Learned estimates of DFT results.

LiHg2AlTe4 [P4mm] by ML-r2SCAN+rVV10 -> specific isochoric heat capacity cv at T = 298 K 0.20 kJ/(kg K)
Ba4In2Te2S5 [P4/mbm] by ML-r2SCAN meta-GGA -> specific isochoric heat capacity cv at T = 298 K 0.26 kJ/(kg K)
In3CoAlS7 [P63] by ML-r2SCAN meta-GGA -> specific isochoric heat capacity cv at T = 298 K 0.41 kJ/(kg K)
KSi9N15 [P4/nmm] by ML-r2SCAN meta-GGA -> specific isochoric heat capacity cv at T = 298 K 0.70 kJ/(kg K)
Te7S2 [P21/c] by ML-r2SCAN meta-GGA -> specific isochoric heat capacity cv at T = 298 K 0.23 kJ/(kg K)
SrH2PoO2F4 [Pnma] by ML-r2SCAN meta-GGA -> specific isochoric heat capacity cv at T = 298 K 0.46 kJ/(kg K)
InW4Se8 [F-43m] by ML-r2SCAN+rVV10 -> specific isochoric heat capacity cv at T = 298 K 0.20 kJ/(kg K)
CaZr2Sb2H6RuPt2 [P21] by ML-r2SCAN meta-GGA -> specific isochoric heat capacity cv at T = 298 K 0.24 kJ/(kg K)
Cs2CeBr4F2 [C2/m] by ML-r2SCAN+rVV10 -> specific isochoric heat capacity cv at T = 298 K 0.28 kJ/(kg K)
FrTl7Au8Se8 [C2/m] by ML-r2SCAN+rVV10 -> specific isochoric heat capacity cv at T = 298 K 0.15 kJ/(kg K)
LaBi3O6 [P6/mmm] by ML-r2SCAN meta-GGA -> specific isochoric heat capacity cv at T = 298 K 0.25 kJ/(kg K)
Pd3Al7 [Im-3m] by ML-r2SCAN meta-GGA -> specific isochoric heat capacity cv at T = 298 K 0.44 kJ/(kg K)
Ba3In2P4 [C2/c] by ML-r2SCAN+rVV10 -> specific isochoric heat capacity cv at T = 298 K 0.28 kJ/(kg K)
NbCoGe [F-43m] by ML-r2SCAN meta-GGA -> specific isochoric heat capacity cv at T = 298 K 0.30 kJ/(kg K)
Ba2Ge7Pb21O38 [P21] by ML-r2SCAN meta-GGA -> specific isochoric heat capacity cv at T = 298 K 0.25 kJ/(kg K)
Zr5Sc2Sn3SO [P4/mmm] by ML-r2SCAN meta-GGA -> specific isochoric heat capacity cv at T = 298 K 0.29 kJ/(kg K)